ML-r²SCAN gives AuGaSe (gold gallium selenide) (space group P2₁/c) an electronic dielectric constant of 14.4.

an ML model of a dielectric-dependent hybrid + spin-orbit coupling predicts that potassium niobate/silver tantalate (substrate: LaInO₃(001)) (remark: this method failed a lab check) has a conduction band offset ΔE_c (positive if lower in KNbO₃) of 0.75 eV.

ML-r²SCAN predicts that the Fe-Ag-Sn-Pt compound Fe₃Ag₂Sn₁₂Pt₄ (space group P1) has an electron-phonon resistivity at 300 K of 59 μΩ·cm.

ML-r²SCAN with hybrid band edges gives an a-Ta₀.₇Sn₀.₃O₂.₃₅/4H-SiC gate stack (remark: a learned potential made the glass; this method failed a lab check) an electron injection barrier of 0.12 eV.

ML-HSE predicts that the (101̄) face of ZnTlVF₆ (zinc thallium vanadium fluoride) (space group C2) (from the bulk band edges) has an ionization energy of 7.33 eV.

ML-r²SCAN+rVV10 gives the (010) surface of Sc2Co5B4 (space group Fmmm) an E_vac − E_F of 3.60 eV.

ML-r²SCAN with hybrid band edges gives amorphous Ti0.8Sc0.2O1.9 on GaN (remark: a learned potential made the glass; this method failed a lab check) an electron injection barrier of 0.74 eV.

ML-HSE gives the (0001) face of CaZn₂As₂ (calcium zinc arsenide) (space group P3̄m1) (from the bulk band edges) an ionization energy of 4.66 eV.

ML-r²SCAN+rVV10 predicts that a Si₂GeO₆(011) slab (space group Ibam) has a surface energy σ of 1.38 J/m2.

ML-HSE predicts that SiGeS (space group P1̄) has an estimated band gap E_g of 0.98 eV.

ML-r²SCAN+U predicts that Co₂CrRuO₆ (cobalt chromium ruthenium oxide) (space group C2) has an average electron effective mass of 5.2 m_e.

ML-r²SCAN predicts that SnYCrS₄ (tin yttrium chromium sulfide) (space group Imma) (remark: without LO-TO splitting) has a top zone-centre optical mode of 325 cm^-1.